{"compound": "CaNi2As2 (103) surface", "space_group": "I4/mmm, tetragonal", "method": "ML-RPBE", "carbon adsorption energy calculated with the RPBE functional [eV]": 3.4}
{"compound": "Mo2O4(P2O7)", "space_group": "Pnma", "method": "ML-HSE", "predicted Eg [eV]": 4.0}
{"compound": "Fe3Rh4Ge", "space_group": "Im-3m", "system": "(321) surface", "method": "ML-r²SCAN", "surface energy γ [J/m^2]": 2.0}
{"compound": "CdMg2(CO3)3", "space_group": "Cc, monoclinic", "method": "ML-DD-r2SCANH", "predicted Eg [eV]": 8.3}
{"compound": "CeAg2Ge2 (110) surface", "space_group": "I4/mmm, tetragonal", "method": "ML-GGA-PBEsol", "vacuum work function [eV]": 3.9}
{"compound": "KOH", "space_group": "Pnma, orthorhombic", "system": "V_K center", "method": "ML-HSE", "remark": "further charges may be stable", "ε(0/-) − Ev [eV]": 1.0}
{"compound": "Nd8CuCr7O24", "space_group": "P-1, triclinic", "method": "ML-r2SCAN+U", "modulus of elasticity in shear [GPa]": 90}
{"compound": "Ca2CuUS5 (132) surface", "space_group": "Cmc21, orthorhombic", "method": "ML-r²SCAN", "ionization potential [eV]": 4.9}
{"compound": "Ta10Be6C", "space_group": "P-31m, trigonal", "method": "ML-r²SCAN", "ΔEf [eV/atom]": -0.2}
{"compound": "monolayer GaSe on Sn(100)", "method": "ML-r2SCAN+rVV10 with HSE06 band edges", "remark": "this method failed a lab check", "n-type SBH [eV]": 0.9}
{"compound": "PtTe2 monolayer/Pt3Sn(111)", "method": "ML-r2SCAN+rVV10", "unrelaxed W_sep [J/m^2]": 1.4}
{"compound": "Ni3C", "space_group": "P6322, hexagonal", "system": "migration of the C interstitial, path: the easiest", "method": "ML-r2SCAN on a learned potential's paths", "E_mig [eV]": 1.2}
{"compound": "film of ScSb on Ge(100)", "method": "ML-r²SCAN", "interfacial energy per unit area (γ_int) [J/m^2]": 0.6}
{"compound": "La3Hf2ZrNb3O18", "space_group": "C2", "method": "ML-r²SCAN", "static dielectric constant κ": 28}
{"compound": "MgTaNbO6", "space_group": "R3, rhombohedral", "method": "ML-r²SCAN", "remark": "without LO-TO splitting", "top zone-centre optical mode [cm⁻¹]": 884}
{"compound": "ordered Hg0.5Mg0.5Se", "space_group": "Pna21, orthorhombic", "system": "Se_Hg center", "method": "ML-HSE", "remark": "further charges may be stable", "ε(+/0) − Ev [eV]": 0.5}
{"compound": "K2ScIO6", "space_group": "Fm-3m", "method": "ML-r²SCAN", "effective hole mass [m₀]": 2.4}
{"compound": "MgTb2S4", "space_group": "R3m, rhombohedral", "method": "ML-r2SCAN and r2SCAN+rVV10", "static dielectric constant κ": 12}
{"compound": "SrGaSn", "space_group": "Imm2, orthorhombic", "method": "ML-r²SCAN", "predicted Eg [eV]": 0.0}
{"compound": "Ge2RuO6 (310) surface", "space_group": "C2/m, monoclinic", "method": "ML-RPBE", "hydrogen adsorption energy calculated with the RPBE functional [eV]": -0.9}
{"compound": "amorphous Ta0.8Te0.2O2.4", "method": "ML-r2SCAN+rVV10", "remark": "a learned potential made the glass", "elastic modulus [GPa]": 82}
{"compound": "interface between Co(0001) and rutile-structured ZnF2(100)", "method": "ML-r2SCAN+rVV10 with HSE06 band edges", "n-type SBH [eV]": 1.9}
{"compound": "SrAl2CeO6 (211) surface", "space_group": "P4/nbm, tetragonal", "method": "ML-r²SCAN", "surface energy γ [J/m^2]": 1.5}
{"compound": "amorphous Ta0.63Ba0.37O1.945", "method": "ML-r2SCAN+rVV10", "remark": "a learned potential made the glass", "mass per unit volume [g/cm3]": 6.9}